Estimates, from a fitted model

Each compound, then its ML-estimated band gap [electron volts]
BaIn2NiPr2S8: 1.62
Cu2O7Pt2: 0.92
ZnSe0.85S0.15: 2.69
HLi3O: 4.77
FeBi(TeO3)3: 2.43
Ag2EuSe4Sn: 1.53
strontium silver tin sulfide SrAg2SnS4: 1.59
zinc cadmium telluride Zn0.98Cd0.02Te: 2.25
SrCu2Ge0.92Sn0.08S4: 2.43
NaCa10P7O28 (space group R3c): 7.37
KNb3Te0.2Se1.8O12: 3.45
CrNaO6S2: 2.86
strontium aluminum bismuth sulfide Sr2AlBiS5: 2.27
BaCdSe4Si: 3.03
calcium niobium vanadium oxide CaNb2V2O11: 2.23
BCrLa2O7Zn: 3.15